| Compound | Symmetry | Case | Method | Remark | Ionization energy [eV] |
|---|---|---|---|---|---|
| KAsO2 | Pbcm | (211) surface, from the bulk band edges | ML-r2SCAN meta-GGA | - | 5.54 |
| (0001)-oriented Ac1 Te2 Tl1 surface | No. 166 | from the bulk band edges | ML-r2SCAN+rVV10 | - | 3.96 |
| (101)-oriented B1 In1 S4 surface | No. 88 | from the bulk band edges | ML-r2SCAN+rVV10 | - | 5.86 |
| (100)-oriented Rb₂Hf(TeO₄)₂·6H₂O surface | No. 14 | from the bulk band edges | ML-r2SCAN+U | - | 6.37 |
| Cu3TiO4 | C2/m | (110) surface, from the bulk band edges | ML-r2SCAN meta-GGA | - | 5.12 |
| (201)-oriented Cs4 Ga2 Na2 P6 Zn1 surface | No. 2 | from the bulk band edges | ML-HSE06 hybrid DFT | - | 3.01 |
| (001)-oriented Mg4 O1 Sb2 surface | No. 139 | from the bulk band edges | ML-HSE06 hybrid DFT | - | 4.42 |
| (110)-oriented Fe10 O18 Sn1 V1 surface | No. 102 | from the bulk band edges | ML-HSE06 hybrid DFT | - | 5.94 |
| (011)-oriented tavorite-type iron fluorosulfate surface | No. 2 | from the bulk band edges | ML-HSE06 hybrid DFT | - | 10.66 |
| (010)-oriented Ca3 Ni1 S2 surface | No. 71 | from the bulk band edges | ML-r2SCAN+rVV10 | - | 3.38 |
| AgMg2AlTe4 | Pmn21 | (010) surface, from the bulk band edges | ML-r2SCAN meta-GGA | - | 5.78 |
| (011)-oriented Bi1 O4 Ru1 surface | No. 7 | from the bulk band edges | ML-r2SCAN meta-GGA | - | 5.49 |
| ZnF₂ (zinc fluoride) | No. 225 | (110) face, from the bulk band edges | ML-HSE06 hybrid DFT | - | 9.75 |
| (111)-oriented Ba1 Cr2 O14 Sb4 surface | No. 1 | from the bulk band edges | ML-HSE06 hybrid DFT | - | 7.34 |
| (0001)-oriented Lu4 O9 Sr3 surface | No. 148 | from the bulk band edges | ML-HSE06 hybrid DFT | - | 2.86 |
| (110)-oriented Ga2 P1 Sb1 surface | No. 122 | from the bulk band edges | ML-HSE06 hybrid DFT | - | 5.15 |
| Mg2AsP3 | Cmc21 | (010) surface, from the bulk band edges | ML-r2SCAN meta-GGA | - | 5.24 |
| HgZn4Se5 | Pm | (001) surface, from the bulk band edges | ML-HSE06 hybrid DFT | - | 5.79 |
| Nd2O3 | C2/m | (110) surface, from the bulk band edges | ML-r2SCAN meta-GGA | 4f levels left out | 4.92 |
| (101̄2)-oriented Mn1 Ni1 O8 S2 surface | No. 164 | from the bulk band edges | ML-r2SCAN+U | - | 8.02 |
| (010)-oriented Be4 S3 Te1 surface | No. 31 | from the bulk band edges | ML-HSE06 hybrid DFT | - | 6.35 |
| (210)-oriented P1 Rh1 Te1 surface | No. 198 | from the bulk band edges | ML-r2SCAN meta-GGA | - | 5.16 |
| NiSnO₃ (nickel stannate) | No. 161 | (112̄0) face, from the bulk band edges | ML-r2SCAN+U | - | 7.63 |
| (110)-oriented Ca1 S2 Sn1 surface | No. 31 | from the bulk band edges | ML-r2SCAN+rVV10 | - | 4.15 |